Output of a DFT surrogate for real and hypothetical materials (not first-principles results).

ML-r2SCAN+rVV10 run on KFrSb3 (#69) finished: resistivity times mean free path along best axis = 412 ×10⁻¹⁶ Ω m²
ML-r2SCAN + SOC run on ordered Cs0.5Na0.5BeP (#2) finished: conduction spin splitting = 0 meV
ML-r2SCAN shifted to the HSE06 gap run on CsAgTc2O8 (P-3m1) finished: refractive index at 589 nm (across c) = 2.0
ML-r²SCAN run on In5Ag3Ca2 (#36) finished: volume = 24 Å³ per atom
ML-r²SCAN run on Ti3O3N2 (#63) finished: widest phonon gap = 0 cm-1
ML-r²SCAN run on MnRh5Sm6 (#71) finished: elastic constant (C13) = 76 GPa
ML-r2SCAN+rVV10 run on HfMgBr6 (#148) finished: electron mass (along c) = 5 m_e
ML-r²SCAN run on Pd9NbSc2 (#123) finished: transverse sound speed = 2.9 km/s